Surrogate-model predictions

With ML-estimated r²SCAN+rVV10, we obtain for the Fm-3m NbN (100)/Imma Zn2SnO4 (001) [spinel (100)] interface (remark: this method failed a lab check: work of separation) a work of separation W_sep of 2.47 J m-2.

Calculations on P63/mmc Ti3SiC2(0001) on P-31m Ta2N(0001) with ML-estimated r²SCAN+rVV10 yield a work of separation W_sep of 6.21 J m-2.

Calculations on a film of Ni (001) on MoO2 (−101) with ML-estimated r²SCAN+rVV10 (remark: this method has passed no lab check, and failed one on pairs that react) yield a work of separation W_sep of 2.15 J m-2.

Calculations on the I-42d SiO2 (101)/P-3m1 MgAl2C2 (0001) interface with ML-estimated r²SCAN+rVV10 yield a work of separation W_sep of 1.37 J m-2.

Calculations on the R-3m RbYS2 (0001)/Pmmm KAuO2 (001) interface with ML-estimated r²SCAN+rVV10 yield a work of separation W_sep of 0.02 J m-2.

Calculations on Fm-3m TiC(100) on F-43m BP(110) with ML-estimated r²SCAN+rVV10 (remark: this method failed a lab check: work of separation) yield a work of separation W_sep of 1.82 J m-2.

Calculations on the P63/mmc Pm (0001)/C2/m NbTe2 (20-1) interface with ML-estimated r²SCAN+rVV10 yield a work of separation W_sep of 2.24 J m-2.

Calculations on NiAl(110) on Al2O3(11−20) (corundum structure) with ML-estimated r²SCAN+rVV10 (remark: this method failed a lab check: a work of adhesion's change between two substrates) yield a work of separation W_sep of 1.8 J m-2.

With ML-estimated r²SCAN+rVV10, we obtain for the Cmcm ZrTe5 (021)/Fm-3m Cu (100) interface a work of separation W_sep of 1.36 J m-2.

With ML-estimated r²SCAN+rVV10, we obtain for the P6/mmm LaCu2 (0001)/P-3m1 Sb2Te (0001) interface a work of separation W_sep of 1.75 J m-2.

With ML-estimated r²SCAN+rVV10, we obtain for the P63/mmc Zr (10-10)/P63/mmc Ti (0001) interface a work of separation W_sep of 3.85 J m-2.

Calculations on a film of Ce (111) on W5Si3 (101) with ML-estimated r²SCAN+rVV10 (remark: this method has passed no lab check, and failed one on pairs that react) yield a work of separation W_sep of 3.39 J m-2.